Q: What does ML-DFT (r2SCAN) give for tetragonal HfTiCu2Ge4 [#99]?
A: The visible light transmittance of a 10 nm film is 18.9 %.

Q: What does ML-DFT (r2SCAN) give for Ir4AlGeC2 [P-6m2]?
A: The visible light transmittance of a 10 nm film is 25.8 %.

Task: estimate the ML-r²SCAN+rVV10 result for BSnS4 [P2/m].
Answer: visible light transmittance of a 10 nm film 74.3 %

Task: estimate the ML-DFT (r2SCAN) result for monoclinic La3Pd2Zn4 [#12].
Answer: visible light transmittance of a 10 nm film 42.3 %

Q: What does ML-DFT (r2SCAN) give for rhombohedral Mo3N [#166]?
A: The visible light transmittance of a 10 nm film is 15.2 %.

Q: What does ML-DFT (r2SCAN) give for cubic TiNb2 [#227]?
A: The visible light transmittance of a 10 nm film is 16.1 %.

Q: What does ML-DFT (r2SCAN) give for tetragonal Tc2ZnNi [#139]?
A: The visible light transmittance of a 10 nm film is 11.4 %.

Q: What does ML-DFT (r2SCAN) give for CaLa3Co18Mo12 [Cmmm]?
A: The visible light transmittance of a 10 nm film is 15.1 %.

Q: What does ML-DFT (r2SCAN) give for LaMgPd4Sn2 [R-3m]?
A: The visible light transmittance of a 10 nm film is 47.6 %.

Task: estimate the ML-DFT (r2SCAN) result for Ba2Pd5 [C2/c].
Answer: visible light transmittance of a 10 nm film 28.2 %

Task: estimate the ML-DFT (r2SCAN) result for trigonal SbPd3In7 [#156].
Answer: visible light transmittance of a 10 nm film 18.3 %

Task: estimate the ML-r²SCAN+rVV10 result for Hf8Sb3PSe4 [R-3m].
Answer: visible light transmittance of a 10 nm film 35.1 %

Task: estimate the ML-r²SCAN+rVV10 result for orthorhombic Sr2Mg2In3Bi5As [#25].
Answer: visible light transmittance of a 10 nm film 24.2 %

Task: estimate the ML-DFT (r2SCAN) result for orthorhombic MgTi3Zn3Ga2 [#51].
Answer: visible light transmittance of a 10 nm film 23.4 %

Task: estimate the ML-DFT (r2SCAN) result for tetragonal Sr2MgGa4Ag3 [#115].
Answer: visible light transmittance of a 10 nm film 41.8 %

Q: What does ML-DFT (r2SCAN) give for La3ScRu8 [R3m]?
A: The visible light transmittance of a 10 nm film is 15.7 %.

Q: What does ML-DFT (r2SCAN) give for rhombohedral SrMg2Ga9 [#166]?
A: The visible light transmittance of a 10 nm film is 12.5 %.

Q: What does ML-DFT (r2SCAN) give for rhombohedral Sc8SAs3Te4 [#166]?
A: The visible light transmittance of a 10 nm film is 48.2 %.

Q: What does ML-DFT (r2SCAN) give for Sc2ZnTi2 [P4/mbm]?
A: The visible light transmittance of a 10 nm film is 23.8 %.

Q: What does ML-DFT (r2SCAN) give for monoclinic Nb18Cu6Ni3Pt [#12]?
A: The visible light transmittance of a 10 nm film is 16.7 %.

Task: estimate the ML-DFT (r2SCAN) result for tetragonal Ca2Pt4AlSi3 [#115].
Answer: visible light transmittance of a 10 nm film 38.0 %

Task: estimate the ML-DFT (r2SCAN) result for Sc8Ti3AlP4 [P4/mmm].
Answer: visible light transmittance of a 10 nm film 30.5 %

Task: estimate the ML-DFT (r2SCAN) result for rhombohedral Ta9V3Ga3Si2C6 [#155].
Answer: visible light transmittance of a 10 nm film 21.6 %

Task: estimate the ML-DFT (r2SCAN) result for trigonal Y3MgRhNi2Sn2 [#156].
Answer: visible light transmittance of a 10 nm film 26.9 %

Q: What does ML-DFT (r2SCAN) give for hexagonal Ti3Pd2Al3 [#189]?
A: The visible light transmittance of a 10 nm film is 22.6 %.

Q: What does ML-DFT (r2SCAN) give for monoclinic YGa3Ni2 [#12]?
A: The visible light transmittance of a 10 nm film is 28.1 %.

Q: What does ML-DFT (r2SCAN) give for hexagonal Sc6RuSe2 [#189]?
A: The visible light transmittance of a 10 nm film is 33.8 %.

Q: What does ML-DFT (r2SCAN) give for tetragonal BaNi4As3 [#123]?
A: The visible light transmittance of a 10 nm film is 43.5 %.

Task: estimate the ML-r²SCAN+rVV10 result for cubic RbHgBr3 [#221].
Answer: visible light transmittance of a 10 nm film 83.8 %

Q: What does ML-DFT (r2SCAN) give for Pd8InTe2 [C2/m]?
A: The visible light transmittance of a 10 nm film is 27.0 %.

Q: What does ML-DFT (r2SCAN) give for hexagonal Y4C2TeSe [#187]?
A: The visible light transmittance of a 10 nm film is 46.2 %.

Q: What does ML-DFT (r2SCAN) give for orthorhombic Bi6Cu5 [#71]?
A: The visible light transmittance of a 10 nm film is 20.9 %.